Approximate values from a learned model for real and hypothetical materials (not simulated directly)

a cubic Ba₂Ge(111) slab in Fm3̄m, no. 225 was studied in ML-r2SCAN, where its ionization potential equals 1.94 eV.

Within ML-r2SCAN, triclinic Br₂Ga₂H₈TcTe₆ in P1, no. 1 is found to have an electronic contribution to the dielectric constant from r2SCAN of 5.98.

A neutral Ru vacancy in RuTi2H6 in R-3 (Ru-rich) was studied in ML-r2SCAN, where its formation enthalpy equals 1.37 eV.

a LaRu₂/3C-SiC(110) Schottky contact was studied in ML-r2SCAN with HSE06 band edges (remark: this method failed a lab check), where its Schottky barrier Φ_n equals 0.56 eV.

Within ML-r2SCAN, monoclinic In₂N₁₀Se₆Ti₁₁ in Cc, no. 9 is found to have a bulk elastic modulus of 65 GPa.

Within ML-r2SCAN+rVV10, the (001) surface of Ca2LaSc3Te8 in Pbca is found to have a γ_surf of 0.62 J m⁻².

Within ML-r2SCAN, monoclinic CuRbSSe₂Zr in C2/c, no. 15 is found to have an average linear thermal expansivity at T = 300 K of 20.4 ×10⁻⁶ K⁻¹.

a-Si₀.₃₉Al₀.₃₈Zr₀.₂₃O₁.₈₁ was studied in ML-r2SCAN (remark: a learned potential made the glass), where its static relative permittivity ε_r equals 8.5.

the junction between LaSc₀.₂₅Al₀.₇₅O₃ and AgSbO₃, pseudomorphic on CaTiO₃(001) was studied in an ML model of a dielectric-dependent hybrid+SOC (remark: this method failed a lab check), where its valence-band edge of LaAl₀.₇₅Sc₀.₂₅O₃ above that of AgSbO₃ equals -0.68 eV.

monoclinic Au₉Mo₁₈RhRuSc₆ in Pm, no. 6 was studied in ML-r2SCAN, where its intraband plasma frequency equals 2.77 eV.

The (010) surface of Li2PbTeO6 in Pnn2 (from the bulk band edges) was studied in ML-r2SCAN, where its ionization potential equals 7.97 eV.

Within ML-BEEF-vdW, on RPBE's structures, a trigonal Al₂Cu(101̄3) slab in P3̄m1, no. 164 is found to have an O adsorption energy (BEEF-vdW) of -1.81 eV.

monoclinic CdK₁₆Se₃₂Zn₇Zr₈ in C2/m, no. 12 was studied in ML-r2SCAN+rVV10, where its effective mass of electrons equals 1.31 m₀.

rhombohedral Br₃F₃S₃ in R3̄, no. 148 was studied in ML-r2SCAN, where its electronic contribution to the dielectric constant from r2SCAN equals 3.92.

Within ML-r2SCAN, an orthorhombic CuPd₂W(001) slab in Pmmn, no. 59 is found to have a γ_surf of 1.86 J m⁻².

Within ML-r2SCAN, HoTi2Al4 in I4/mmm is found to have an intraband plasma frequency of 2.91 eV.

a V(110) coating on B-ended NbB₂(0001) (aluminium diboride structure) was studied in ML-r2SCAN+rVV10 (remark: this method failed a lab check), where its W_sep equals 6.14 J m⁻².

Cd vacancy in HgCd2SeO2 in Cmc21 (in the growth that favours it most) was studied in ML-r2SCAN+rVV10 with HSE06 band edges (remark: further charges may be stable), where its defect formation enthalpy with the Fermi energy at midgap equals 2.39 eV.

Within ML-r2SCAN, tetragonal Mn₅NS₄ in I4/m, no. 87 is found to have a formation energy per atom of -0.90 eV per atom.

Within ML-PBEsol, SrRhAl3 in P4/nmm is found to have a shear elastic modulus of 38.0 GPa.

Within ML-r2SCAN+U, rhombohedral Li₂O₆SnTe in R3, no. 146 is found to have a hole effective mass m_h* of 5.2 m₀.

Within ML-r2SCAN+rVV10, monolayer PdS2 on TiC(100) is found to have an ideal work of separation (unrelaxed) of 0.60 J m⁻².

cubic Ni₂SiV₃ in Fd3̄m, no. 227 was studied in ML-r2SCAN, where its shear elastic modulus equals 93 GPa.

Fm-3m Al(110) on P-4m2 InGaSb2(100) [zincblende (110)] was studied in ML-r2SCAN+rVV10 with HSE06 band edges (remark: this method failed a lab check), where its Schottky barrier Φ_n equals 0.03 eV.

orthorhombic Cu₂Ga₆Pt in Immm, no. 71 was studied in ML-r2SCAN, where its intraband plasma frequency equals 6.60 eV.

Within ML-HSE06, V2I3Br in C2/m is found to have a predicted E_g of 3.59 eV.

crystalline NiW deposited on amorphous Al₂O₃, interfacial oxygen 2 nm⁻² was studied in ML-r2SCAN (remark: a learned potential made the glass), where its work of separation W_sep without relaxation equals 2.30 J m⁻².

a-Ge₀.₄₃Sb₀.₂₁Te₀.₃₆ was studied in ML-r2SCAN with HSE06's shift (remark: a learned potential made the glass; this method failed a lab check), where its predicted Tauc gap energy E_T equals 0.32 eV.

the junction between Al₀.₄₃₇₅In₀.₅₆₂₅P and Hg₀.₅Zn₀.₀₆₂₅Mg₀.₄₃₇₅Se, pseudomorphic on InP(001) was studied in ML-HSE06+SOC (remark: this method failed a lab check), where its valence-band edge of In₀.₅₆₂₅Al₀.₄₃₇₅P above that of Hg₀.₅Zn₀.₀₆₂₅Mg₀.₄₃₇₅Se equals 0.21 eV.

Within ML-r2SCAN, Li7AgGe4O12 in P1 is found to have a shear elastic modulus of 35.2 GPa.

Ba3YSbO7 in I4mm was studied in ML-r2SCAN+U (remark: without LO-TO splitting), where its highest-frequency Γ mode without LO–TO splitting equals 716 cm⁻¹.

Within ML-r2SCAN+U, cubic Ag₃NaO₄ in Pm3̄n, no. 223 is found to have an intraband plasma frequency of 2.99 eV.